| Crystal | Symmetry | Theory | Result |
|---|---|---|---|
| HfPt9Ga2 | R-3 | ML-r2SCAN | elastic constant C44 88.2 GPa |
| SrRh2O4 | Pmmn | ML-r2SCAN shifted to the HSE06 gap | estimated blueshift of the absorption onset from the bandgap 0.171 eV |